# Surrogate-model predictions for possibly hypothetical materials

Q: What does ML-r2SCAN give for Ba2YTa6 in P-3m1?
A: The interband ε2 (2 eV) is 15.7.

Q: What does ML-r2SCAN give for the Ga-In compound Ga5In in C2/m?
A: The resistivity times mean free path along worst axis is 10.6 ×10⁻¹⁶ Ω m².

Q: What does ML-r²SCAN+rVV10 shifted to the HSE06 gap give for KAgTeBr6 in P312?
A: The refractive index at long wavelengths is 2.13.

Task: estimate the ML-r2SCAN result for Sc6NiPd5 in Immm.
Answer: interband ε2 (0.5 eV) 18.4

Task: estimate the ML-r2SCAN result for the Mg-Pd-In compound MgPdIn in Pnma.
Answer: resistivity times mean free path 14.0 ×10⁻¹⁶ Ω m²

Task: estimate the ML-r2SCAN result for ZrTa5V4Cr3Co2 in C2/m.
Answer: highest plasma frequency 3.38 eV

Task: estimate the ML-r²SCAN + SOC result for SrSeO4 in I41/a.
Answer: valence spin splitting 0.00 meV

Q: What does ML-r2SCAN give for the Y-Sr-Ag compound YSrAg2 in Amm2?
A: The reflectance (450 nm) is 49.4 %.